A fitted model's guesses for known or invented materials (not first-principles results):

Q: What does ML-r²SCAN+rVV10 give for a Ta2Se contact to 1L-HfSe2?
A: The unrelaxed work of separation is 0.38 J/m².

Task: estimate the ML-DFT-r2SCAN result for AgZn/InGaAs2(110).
Answer: interface energy 0.66 J/m²

Q: What does ML-r²SCAN+rVV10 give for double-layer SnAsS3 (remark: this method failed a lab check)?
A: The work of separation is 0.294 J/m².

Q: What does ML-DFT-r2SCAN give for Sr2ZrS3F2 in I213?
A: The electronic permittivity is 4.68.

Task: estimate the ML-DFT-r2SCAN result for amorphous Co32Fe39B22Sc7 (remark: a learned potential made the glass).
Answer: formation energy -0.05 eV/atom

Task: estimate the ML-DFT-r2SCAN result for ordered ZnSe0.5S0.5 in P3m1, #156.
Answer: shear modulus 31.8 GPa

Task: estimate the ML-DFT-r2SCAN result for a neutral barium monovacancy (V_Ba) in BaCu2 in P63/mmc, #194 (Ba-rich).
Answer: defect formation energy 1.26 eV

Task: estimate the ML-HSE06+SOC result for the MgS–MgSSe (Se content 56.25%) heterointerface, (110) orientation, at the in-plane lattice constant of Ge (remark: this method failed a lab check).
Answer: electron barrier from the first layer into the second -0.07 eV

Q: What does ML-r²SCAN with HSE06 band edges give for HfSn on ZnO(10-10) (remark: this method failed a lab check)?
A: The electron barrier is -0.35 eV.

Task: estimate the ML-HSE06+SOC result for the InP–InAlAs (In content 87.5%) heterointerface, (001) orientation, at the in-plane lattice constant of In0.25Al0.75As (remark: this method failed a lab check).
Answer: hole barrier from the first layer into the second -0.52 eV

Task: estimate the ML-r²SCAN+rVV10 result for ordered CdTe0.5Se0.5 in P3m1, #156 (remark: without LO-TO splitting).
Answer: top optical phonon 177 cm⁻¹

Q: What does ML-r²SCAN with hybrid band edges give for amorphous La0.7N0.3O1.8 on 4H-SiC (remark: a learned potential made the glass; this method failed a lab check)?
A: The electron barrier is 0.27 eV.

Task: estimate the ML-DFT-r2SCAN result for a neutral yttrium monovacancy (V_Y) in YNbO4 in C2/c, #15 (Y-rich).
Answer: defect formation energy 15.05 eV

Q: What does ML-r²SCAN+U+rVV10 give for the (110) facet of TiMnO4(OH) in P21/c, #14?
A: The surface energy is 0.80 J/m².

Task: estimate the ML-r²SCAN+rVV10 with HSE06 band edges result for orthorhombic AlGaN2(100) [wurtzite (11-20)] on cubic SrTiO3(100).
Answer: valence offset (film less substrate) 0.93 eV

Task: estimate the ML-r²SCAN with HSE06's shift result for Ge36As18Se46 glass (at.%) (remark: a learned potential made the glass; this method failed a lab check).
Answer: estimated Tauc gap 1.06 eV